ZnFe3Al2 (Cmmm, #65) by ML-r2SCAN meta-GGA -> elastic constant (C13) 101 GPa
Mg6PtIr (P3m1, #156) by ML-r2SCAN meta-GGA -> elastic constant (C13) 45 GPa